Neural-network predictions for known or invented materials (not simulated directly)

Calculations on TlSbS₂ (R-3m) with ML-r2SCAN+rVV10 yield a vibrational free energy at 298 K of -58 meV atom⁻¹. With ML-DFT-r2SCAN, we obtain for YGa₃Al₄O₁₂ (R32) a vibrational free energy at 298 K of 63 meV atom⁻¹.